Crystal	Space group	System	Method	Remark	Result
ZrZn on InAs(110)	-	-	ML-r2SCAN with HSE06 band edges	this method failed a lab check	p-type barrier height 0.7 eV
CaRh$_{4}$In$_{8}$	I4/mmm, #139	-	ML-r2SCAN meta-GGA	-	negative ratio of transverse to axial strain 0.31
Sr4MgSi2P6	Fddd	at 300 K	ML-r2SCAN meta-GGA	-	phonon frequency at which cumulative κ$_{lat}$ reaches 90% of the total 150 cm^-1
NiMgZn2	P4/mmm	-	ML-r2SCAN meta-GGA	-	energy width ΔE of the hyperbolic window 0.00 eV
ZrNbN$_{3}$	Pc, #7	-	ML-r2SCAN meta-GGA	-	estimated minimum vertical gap between the valence and conduction bands 1.3 eV
SrBe$_{2}$As$_{2}$	Pnma, #62	beryllium vacancy (VBe), Δμ at the growth limit of lowest defect ΔH$_{f}$	ML-r2SCAN with HSE06 band edges	further charges may be stable	E$_{f}$(q = 0, E$_{F}$ = E$_{VBM}$) 1.2 eV
CsRhF4	C2/c	-	ML-r2SCAN shifted to the HSE06 gap	-	threshold energy for direct absorption of 1 per micrometer 3.3 eV
PtNi$_{2}$Ga	P6$_{3}$/mmc, #194	-	ML-r2SCAN meta-GGA	-	ρ$_{calc}$ 13 g/cm^3
LaInAl	Pnma, #62	-	ML-r2SCAN meta-GGA	-	Young's modulus E 95 GPa
Sr$_{3}$AlAs$_{3}$	Pnma, #62	-	ML-r2SCAN shifted to the HSE06 gap	-	direct optical absorption coefficient α at λ = 589 nm 4 per μm
CaV$_{2}$NiGa	Pmm2, #25	-	ML-r2SCAN meta-GGA	-	log-log slope of magnetic moment versus volume 2.0
Pt(111)–W-terminated CuAl2-type W$_{2}$B(001) interface	-	-	ML-r2SCAN+rVV10	this method failed a lab check	interfacial work of adhesion (bounded above by 2γ of the metal) 4.2 J m-2
AgInSiTe$_{4}$	I$\bar{4}$, #82	silicon-on-indium antisite defect (SiIn), Δμ at the growth limit of lowest defect ΔH$_{f}$	ML-r2SCAN+rVV10 with HSE06 band edges	further charges may be stable	E$_{f}$(q = 0, E$_{F}$ = E$_{VBM}$) 1.1 eV
Sc(NO3)3	Cc	-	ML-r2SCAN meta-GGA	-	maximum thickness-mode electromechanical coupling coefficient k_t² 5.0 %
CsBiO$_{2}$	C2/c, #15	-	ML-r2SCAN + SOC	-	conduction-band spin splitting 0 meV
CaPd2As2	I4/mmm	-	ML-r2SCAN meta-GGA	-	imaginary part of the dielectric constant due to interband transitions at 1 eV 16
Sr(001)–C49-type HfSi$_{2}$(111) interface	-	-	ML-r2SCAN+rVV10	this method failed a lab check	interfacial work of adhesion (bounded above by 2γ of the metal) 0.8 J m-2
Re$_{4}$InAl$_{3}$	R3, #146	-	ML-r2SCAN meta-GGA	-	R(450 nm) 49 %
C$_{10}$H$_{4}$Cl$_{4}$N$_{2}$	P$\bar{1}$, #2	-	ML-r2SCAN+rVV10 shifted to the HSE06 gap	-	long-wavelength Δn 0.4
Sb3CuSiS7	P-4b2	-	ML-r2SCAN shifted to the HSE06 gap	-	index of refraction at 589 nm for light polarized perpendicular to the c-axis 3.3
Sb$_{4}$Cl$_{13}$F$_{7}$	Cmm2, #35	-	ML-r2SCAN + SOC	-	conduction-band spin splitting 0 meV
Y$_{12}$Co$_{35}$LuB$_{24}$	Cmmm, #65	-	ML-r2SCAN meta-GGA	-	max. atomic moment 0.7 μ_B
Rb$_{2}$LiVTe$_{4}$	Fddd, #70	-	ML-r2SCAN+rVV10	-	estimated minimum vertical gap between the valence and conduction bands 0.9 eV
AsSe	C2, #5	-	ML-r2SCAN+rVV10	-	estimated band gap including spin-orbit coupling 1.3 eV
BaSr$_{3}$Ca$_{2}$Mg$_{6}$Si$_{6}$	P4mm, #99	-	ML-r2SCAN meta-GGA	-	maximum ρλ over the transport axes 686 ×10⁻¹⁶ Ω m²
Al2Zn2CoSbO9	Pbam	-	ML-r2SCAN meta-GGA	-	energy of the lowest non-ferromagnetic order relative to the ferromagnetic state -9 meV per magnetic atom
ThZrRh	Pnma, #62	-	ML-r2SCAN meta-GGA	-	electrical resistivity times electron mean free path (ρ·λ) for transport along the best axis 15 ×10⁻¹⁶ Ω m²
AgMoF$_{5}$	C2/c, #15	-	ML-r2SCAN meta-GGA	-	effective electron mass in the c direction 4 m₀
trigonal Te(10$\bar{1}$0)/tetragonal ZrO$_{2}$(001) interface	-	-	ML-r2SCAN+rVV10	-	interface dipole Δ -0.4 eV
NaCrW$_{2}$O$_{8}$	C2/c, #15	-	ML-r2SCAN+U	-	maximum phonon frequency 962 cm^-1
Sc$_{4}$Ga$_{3}$Ni$_{6}$Rh	R3m, #160	-	ML-r2SCAN meta-GGA	-	R(633 nm) 54 %
amorphous Mo$_{0.53}$Al$_{0.1}$Si$_{0.37}$ alloy	-	-	ML-r2SCAN meta-GGA	a learned potential made the glass	average coordination number 12